ML estimates for possibly hypothetical materials (not simulated directly).

Task: estimate the ML-r2SCAN+rVV10, quasi-harmonic to first order result for Ga₂Ru₇Se₇S₁₀ (space group P-1, no. 2).
Answer: αV/3 at 300 K (r2SCAN) 7 ×10⁻⁶ K⁻¹

Q: What does ML-r²SCAN give for YEr3Hf3Ti (space group Cm)?
A: The αV/3 at 300 K is 9 ×10⁻⁶ K⁻¹.